Surrogate-model predictions

[estimated r2SCAN+rVV10] Cr3C(010)/K2Se(110) interface (remark: this method failed a lab check: work of separation): W_sep = 1.22 J/m^2
[estimated r2SCAN+rVV10] Pnnm CaCl2(100) on Fm-3m PbSe(100): W_sep = 0.37 J/m^2